Approximate values from a learned model for materials that may not exist (not calculations)

ML-r2SCAN+U run on (100)-oriented FeB4O7 surface (space group Ama2, orthorhombic) finished: VBM depth below vacuum = 6.1 eV
ML-r2SCAN+rVV10 run on a-YHfWOx (Y:Hf:W = 57:24:19) (remark: a learned potential made the glass) finished: Young's modulus E = 103 GPa
ML-r2SCAN+rVV10 with HSE06 band edges run on cubic ZnSe(110)/rhombohedral LaAlO3(10-14) interface finished: VBO (ZnSe relative to LaAlO3) = 2.7 eV
ML-DFT-r2SCAN run on YMgZn4 (space group Imm2, orthorhombic) finished: bulk modulus B = 75 GPa